ML estimates for known or invented materials

crystal; space group; functional; result
Au9In2Ba; R-3m; ML-r2SCAN; reflectance (633 nm) 64 %
Hg5Ga2S8; C2; ML-r2SCAN; cohesive energy 2.5 eV/atom